Machine-learning estimates, not calculations

ML-estimated r2SCAN predicts that V_Al-mediated Lu_Al diffusion in zinc-blende AlAs (F-43m, cubic) (charge state -3) has a migration barrier of 2.11 eV.

ML-r2SCAN predicts that V_N-mediated Al_N diffusion in rock-salt ZrN (Fm-3m, cubic) has a migration barrier of 3.99 eV.

ML-r2SCAN gives Cl hopping between interstitial positions in rock-salt MgO (Fm-3m, cubic) (charge state -1) a migration barrier of 1.46 eV.

ML-estimated r2SCAN predicts that vanadium hopping between interstitial positions in zinc-blende CdTe (F-43m, cubic) (charge state 0) has a migration barrier of 0.79 eV.

surrogate r2SCAN predicts that Mo migration by the vacancy mechanism in ZnTe (F-43m) (zinc-blende, on Zn's site, paired with a vacancy of Zn, charge -2) has a migration barrier of 1.51 eV.

ML-r2SCAN gives V_Ga-mediated Ta_Ga diffusion in zinc-blende GaAs (F-43m, cubic) (charge state -1) a migration barrier of 2.02 eV.

estimated r2SCAN gives Co hopping between interstitial positions in bixbyite Y2O3 (Ia-3, cubic) (charge state +3) a migration barrier of 1.54 eV.

ML-predicted r2SCAN gives Co migration by the interstitial mechanism in SiC (P63mc) (4H, charge +1) a migration barrier of 2.19 eV.

ML-estimated HSE06 predicts that V_Zn-mediated Sr_Zn diffusion in wurtzite ZnO (P63mc, hexagonal) (charge state -2) has a migration barrier of 1.46 eV.

estimated HSE06 predicts that Ba migration by the interstitial mechanism in TiO2 (P42/mnm) (rutile, charge +2) has a migration barrier of 1.69 eV.

ML-predicted HSE06 gives Ge hopping between interstitial positions in bixbyite Sc2O3 (Ia-3, cubic) (charge state 0) a migration barrier of 1.07 eV.

estimated r2SCAN predicts that Se migration by the interstitial mechanism in La2O3 (P-3m1) (hexagonal, charge +2) has a migration barrier of 1.31 eV.

estimated r2SCAN gives V_O-mediated S_O diffusion in zircon-type HfSiO4 (I41/amd, tetragonal) (charge state -2) a migration barrier of 4.36 eV.

surrogate HSE06 gives Pd hopping between interstitial positions in rhombohedral LaAlO3 (R-3c, rhombohedral) (charge state +2) a migration barrier of 2.59 eV.

ML-r2SCAN predicts that Mo hopping between interstitial positions in wurtzite AlN (P63mc, hexagonal) (charge state +3) has a migration barrier of 2.1 eV.

estimated r2SCAN gives Be migration by the vacancy mechanism in Ag (Fm-3m) (fcc, on Ag's site, paired with a vacancy of Ag) a migration barrier of 0.45 eV.

ML-estimated r2SCAN predicts that N hopping between interstitial positions in wurtzite BeO (P63mc, hexagonal) (charge state 0) has a migration barrier of 1.51 eV.

estimated r2SCAN predicts that Ni hopping between interstitial positions in θ-Al2O3 (C2/m, monoclinic) (charge state +1) has a migration barrier of 0.18 eV.

ML-estimated r2SCAN gives Lu hopping between interstitial positions in bixbyite In2O3 (Ia-3, cubic) (charge state +3) a migration barrier of 1.91 eV.

surrogate r2SCAN predicts that V_Si-mediated Au_Si diffusion in C54 TiSi2 (Fddd, orthorhombic) has a migration barrier of 1.31 eV.

surrogate HSE06 predicts that Br migration by the vacancy mechanism in SiO2 (P3221) (α-quartz, on O's site, paired with a vacancy of O, charge -1) has a migration barrier of 5.1 eV.

ML-estimated r2SCAN gives B hopping between interstitial positions in diamond-cubic C (Fd-3m, cubic) (charge state 0) a migration barrier of 1.35 eV.

estimated r2SCAN gives V_B-mediated Y_B diffusion in zinc-blende BAs (F-43m, cubic) (charge state +1) a migration barrier of 4.25 eV.

surrogate r2SCAN predicts that Ru hopping between interstitial positions in bulk 2H-WSe2 (P63/mmc, hexagonal) (charge state 0) has a migration barrier of 1.46 eV.

ML-predicted r2SCAN predicts that W migration by the vacancy mechanism in Ge (Fd-3m) (diamond-cubic, on Ge's site, paired with a vacancy of Ge, charge +3) has a migration barrier of 1.72 eV.

surrogate r2SCAN gives V_Pt-mediated Nb_Pt diffusion in fcc Pt (Fm-3m, cubic) a migration barrier of 1.4 eV.

ML-estimated r2SCAN gives Ga hopping between interstitial positions in zircon-type ZrSiO4 (I41/amd, tetragonal) (charge state +3) a migration barrier of 0.31 eV.

surrogate r2SCAN predicts that vanadium hopping between interstitial positions in bulk 2H-MoS2 (P63/mmc, hexagonal) (charge state +1) has a migration barrier of 1.16 eV.

surrogate HSE06 gives Al hopping between interstitial positions in ordered zinc-blende SiGe (F-43m, cubic) (charge state -1) a migration barrier of 1.27 eV.

surrogate r2SCAN predicts that Li hopping between interstitial positions in zinc-blende ZnS (F-43m, cubic) (charge state +1) has a migration barrier of 0.59 eV.

estimated r2SCAN gives Be migration by the interstitial mechanism in Si (Fd-3m) (diamond-cubic, charge 0) a migration barrier of 0.64 eV.

estimated r2SCAN predicts that Cd hopping between interstitial positions in polar orthorhombic HfO2 (Pca21, orthorhombic) (charge state 0) has a migration barrier of 1.38 eV.